Surrogate-model predictions

surrogate r2SCAN run on Al2O3 in C2/m, vacancy-mediated Sr diffusion, θ-phase, on Al's site, paired with a vacancy of Al, charge -4 finished: migration barrier = 2.97 eV
surrogate r2SCAN run on ZnS in F-43m, Pt_int(+2), zinc-blende finished: rate-limiting migration barrier = 0.79 eV
estimated r2SCAN run on SiC, +4 state of the W interstitial, 3C finished: kinetic barrier to long-range diffusion = 2.7 eV
surrogate HSE06 run on CaF2 in Fm-3m, interstitial N atoms in the +3 charge state, fluorite-type finished: energy barrier for diffusion (excluding formation) = 1.05 eV
ML-estimated r2SCAN run on WSe2, diffusing Ca interstitials carrying total charge +2, bulk 2H finished: migration energy = 1.48 eV
ML-r2SCAN run on HfO2 in P21/c, W atom at an interstitial site, q = +4, monoclinic finished: migration energy = 2.67 eV
estimated HSE06 run on germanium, Mg_int [0] finished: migration barrier = 1.16 eV
estimated r2SCAN run on BeO in P63mc, germanium migration by the interstitial mechanism, wurtzite, charge 0 finished: rate-limiting migration barrier = 1.07 eV
surrogate r2SCAN run on ZrO2, interstitial Ge atom [+2], tetragonal finished: kinetic barrier to long-range diffusion = 1.95 eV
ML-predicted HSE06 run on Si2N2O, Ar in interstitial configuration in charge state -2, orthorhombic finished: migration enthalpy = 1.19 eV
ML-estimated r2SCAN run on LiTaO3 in R3c, substitutional Se on the O sublattice diffusing with a O vacancy carrying total charge 0, rhombohedral finished: long-range migration barrier = 3.99 eV
ML-estimated r2SCAN run on Si, Ga_i with charge -1, diamond-cubic finished: migration energy = 0.89 eV
ML-predicted HSE06 run on La2O3 in P-3m1, Nb_int with charge +2, hexagonal finished: migration barrier = 1.88 eV
ML-predicted HSE06 run on α-quartz SiO₂, diffusion of interstitial vanadium, q=+3 finished: migration barrier = 0.58 eV
estimated HSE06 run on rutile SnO2, Te in interstitial configuration in charge state +2 finished: migration barrier = 1.05 eV
estimated r2SCAN run on GaAs in F-43m, vacancy-mediated Fe_Ga (V_Ga partner) in the -2 charge state, zinc-blende finished: long-range migration barrier = 1.97 eV
surrogate r2SCAN run on MgO, C interstitial in the +2 charge state, rock-salt finished: rate-limiting migration barrier = 2.3 eV
estimated HSE06 run on BAs in F-43m, interstitial ruthenium diffusion, zinc-blende, charge +2 finished: rate-limiting migration barrier = 2.69 eV
ML-estimated r2SCAN run on CdTe in F-43m, migration of interstitial Ge, zinc-blende, charge +4 finished: kinetic barrier to long-range diffusion = 1.31 eV
ML-estimated r2SCAN run on ZnSe in F-43m, migration of interstitial Ru, zinc-blende, charge 0 finished: kinetic barrier to long-range diffusion = 0.83 eV
ML-predicted r2SCAN run on Y3Al5O12, W atom at an interstitial site [+2], garnet finished: long-range migration barrier = 1.41 eV
estimated r2SCAN run on Sc2O3 in Ia-3, sulfur migration by the interstitial mechanism, bixbyite, charge +2 finished: migration barrier = 1.55 eV
ML-predicted HSE06 run on GaN in P63mc, diffusing Mo interstitials in charge state 0, wurtzite finished: energy barrier for diffusion (excluding formation) = 2.08 eV
estimated HSE06 run on TiO2, -1 state of P interstitial, anatase finished: migration energy = 1.49 eV